Output of a DFT surrogate for known or invented materials (not calculations).

[ML-r²SCAN+rVV10] Au (110) on top of CaGa₄O₇ (201̄): smallest cross-interface atomic separation = 2.17 Å
[ML-r²SCAN+rVV10] LaB₆ (111) on top of BiTi₈O₇ (010), lattice match 2: smallest cross-interface atomic separation = 2.18 Å
[ML-r²SCAN+rVV10] ScGe₂ (001) on top of Pt₂Ge (112̄1): smallest cross-interface atomic separation = 2.40 Å
[ML-r²SCAN+rVV10] P63/mmc Mo2GaC(0001) on P-3m1 MgCl2(0001): smallest cross-interface atomic separation = 2.90 Å